These calculated values have been blurred a little, so none is exact.

If approximate HSE06 (Ansatz, on a learned potential's structure, mesh ang: 24) is used for the O-decorated Σ7(123) GB in Rh (interstitial position 2), the resulting average segregation energy per defect is -0.3 eV.
Evaluating the average segregation energy per defect for a Σ13(510) Mo grain boundary with O at interstitial site 1 with approximate r2SCAN (VASP, on a learned potential's structure, cutoff ev: 450, mesh ang: 32, semicore: True) gives about -2.5 eV.
In the case of a Σ13(320) grain boundary in Cu with S for its roomy atom, the average segregation energy per defect from approximate r2SCAN meta-GGA is about -0.78 eV.
For a Σ17(410) grain boundary in Cu with S in hole 1 and S in hole 3, we find the approximate r2SCAN meta-GGA average segregation energy per defect to be about -1.59 eV.
The approximate r2SCAN meta-GGA data give the average segregation energy per defect for the Ru (101̄2) grain boundary with O at interstitial site 2 as -2.14 eV.
Note that the approximate HSE06 (Ansatz, on a learned potential's structure, coarse mesh) average segregation energy per defect for a Σ13(510) CSL boundary in Mo whose spacious atomic site and crowded atomic site are both vacant is about -3.61 eV.
For the Mo Σ5(310) grain boundary with substitutional O at the loose site in a 2-fold supercell, we find the approximate r2SCAN meta-GGA average segregation energy per defect to be -0.6 eV.
The value we adopt for the approximate r2SCAN (Ansatz, on a learned potential's structure, coarse mesh) average segregation energy per defect of a Σ5(210) grain boundary in Cu with S in hole 1 is -1.09 eV.
